crystal	symmetry	case	method	remark	result
orthorhombic Cs2KBaSr2P3	Pnma, No. 62	-	ML-r2SCAN meta-GGA	-	mean lattice thermal conductivity with one isotope of each element at 300 K by the Boltzmann equation in r2SCAN 0.62 W/(m K)
a-Al-Ba-Zr-O-N (cation ratio Al:Ba:Zr = 51:25:24, N/(N+O) = 0.22)	-	-	ML-r²SCAN+rVV10	a learned potential made the glass	formation energy -2.87 eV/atom
MgCd3Se4	P-43m	Se migration by the interstitial mechanism, path: the easiest	ML-r²SCAN+rVV10 on a learned potential's paths	-	migration barrier 0.35 eV
Ga(010)/YVO4(110) interface	-	-	ML-r²SCAN+rVV10	this method failed a lab check	work of separation 0.63 J/m²
Re(0001)/MgTiO3(0001) interface	-	-	ML-r²SCAN+rVV10	this method failed a lab check	work of separation 1.00 J/m²
orthorhombic ThZr2Te	Pna2_1, No. 33	-	ML-r2SCAN meta-GGA	-	shear modulus 38.6 GPa
amorphous Te70Mg23Ba7	-	-	ML-r2SCAN meta-GGA	a learned potential made the glass	formation energy -0.53 eV/atom
rhombohedral Tl(OH)3	R-3, No. 148	-	ML-G0W0 with spin-orbit coupling	-	estimated band gap 2.80 eV